Approximate values from a learned model (not simulated directly):

ML-r2SCAN+rVV10 run on K(110) on HfO2(210) (polar orthorhombic hafnia structure) (remark: this method failed a lab check) finished: reversible work per unit area to separate the interface into two free surfaces = 0.76 J/m^2
ML-r2SCAN+rVV10 run on Rh(111) on C(110) (diamond structure) (remark: this method failed a lab check) finished: reversible work per unit area to separate the interface into two free surfaces = 5.07 J/m^2
ML-r2SCAN+rVV10 run on Pd(111) on top of ScN(001) (remark: this method failed a lab check) finished: reversible work per unit area to separate the interface into two free surfaces = 2.16 J/m^2
ML-r2SCAN+rVV10 run on CuPd(110) on Zr-ended Zr2SnC(0001) (211 MAX structure) (remark: this method failed a lab check) finished: reversible work per unit area to separate the interface into two free surfaces = 4.56 J/m^2
ML-r2SCAN+rVV10 run on Re(0001) on SiO2(111) (α-cristobalite structure) (remark: this method failed a lab check) finished: reversible work per unit area to separate the interface into two free surfaces = 0.93 J/m^2
ML-r2SCAN+rVV10 run on Ni(001) on top of NbSi2(11−21) (remark: this method failed a lab check) finished: reversible work per unit area to separate the interface into two free surfaces = 4.55 J/m^2
ML-r2SCAN+rVV10 run on NiAl(110) on top of Ti-terminated Ti2AlN(0001) (remark: this method failed a lab check) finished: reversible work per unit area to separate the interface into two free surfaces = 4.43 J/m^2
ML-r2SCAN+rVV10 run on NiAl(110) on top of YPO4(100) (remark: this method failed a lab check) finished: reversible work per unit area to separate the interface into two free surfaces = 0.72 J/m^2
ML-r2SCAN+rVV10 run on Co(0001) on top of V-terminated VB2(0001) (remark: this method failed a lab check) finished: reversible work per unit area to separate the interface into two free surfaces = 5.30 J/m^2
ML-r2SCAN+rVV10 run on V(110) on MoSi-ended Mo3Si(001) (A15 structure) (remark: this method failed a lab check) finished: reversible work per unit area to separate the interface into two free surfaces = 4.87 J/m^2
ML-r2SCAN+rVV10 run on TiAl(101) on top of AlN(10−10) (remark: this method failed a lab check) finished: reversible work per unit area to separate the interface into two free surfaces = 2.56 J/m^2
ML-r2SCAN+rVV10 run on TiN(001) on top of β-silicon nitride-type Si3N4(10−10) (remark: this method failed a lab check) finished: reversible work per unit area to separate the interface into two free surfaces = 1.95 J/m^2